According to ML-r²SCAN, MoTc4BeSi2 (I4/mcm) has a formation energy of -0.36 eV per atom.
At the ML-r²SCAN level, ScOCl (P-1) (temperature: 300) shows a mean lattice thermal conductivity with one isotope of each element at 300 K by the Boltzmann equation in r2SCAN of 4.6 W/(m K).
At the ML model of a dielectric-dependent hybrid with spin–orbit coupling level, SrZr0.5Ti0.5O3/K0.5Ag0.5TaO3 on BaTiO3(001) (remark: this method failed a lab check) shows a hole barrier from the first layer into the second of -0.36 eV.
According to ML-r²SCAN, the (010) surface of Hf6Ta3In2Si10C (Pm) has a surface energy of 1.36 J/m².
According to ML-r²SCAN, Nb$_{2}$O$_{9}$W$_{2}$ (Cmce, No. 64) has a shear modulus of 89 GPa.
According to ML-r2SCAN+rVV10, a-Al$_{30.1}$Ba$_{12.3}$O$_{57.5}$ (remark: a learned potential made the glass) has a density of 3.86 g/cm³.
According to ML-r2SCAN+rVV10 with HSE06 band edges, an Ag$_\text{Zn}$ center in GaZn$_{2}$AgSe$_{4}$ (I-42m, No. 121) (remark: further charges may be stable) has a transition level above valence band (0/-1) of 0.44 eV.
According to ML-r²SCAN, amorphous Mn63Sr23Si14 oxide (remark: a learned potential made the glass) has a static dielectric constant of 11.6.
According to ML-r2SCAN+rVV10, SiC(111)B [F-43m] on top of orthorhombic InGaN$_{2}$(100) [wurtzite (11-20)] (remark: this method failed a lab check) has a work of separation of 3.25 J/m².
According to ML-r2SCAN+rVV10, K6Li3Ta2NbTe12 (P-4) has a bulk modulus of 15.3 GPa.
At the ML-r2SCAN+rVV10 with HSE06 band edges level, cubic LaRh$_{2}$(111) on trigonal Mg$_{3}$Sb$_{2}$(0001) (remark: this method failed a lab check) shows an electron barrier of 0.09 eV.
According to ML-r²SCAN, the TiZrPbCaO$_{6}$ (001) surface (P2$_{1}$, No. 4) has an ionization potential of 5.24 eV.
According to ML-r2SCAN+rVV10, TaH8NO16 (P63/m) has a mean electron effective mass of 9.7 electron masses.
At the ML-r2SCAN+rVV10 level, hexagonal GaN(10-10) on top of β-Zr$_{2}$N$_{2}$S(0001) (remark: this method failed a lab check) shows a work of separation of 1.59 J/m².
At the ML-r²SCAN level, Cu3Sc (Pmmn) shows a mean linear thermal expansion at 300 K of 15.2 ppm/K.
At the ML-HSE06 level, a S$_\text{O}$ center in Li$_{2}$PtI$_{6}$O$_{18}$ (P3, No. 143) (remark: further charges may be stable) shows a transition level above valence band (+1/0) of 1.81 eV.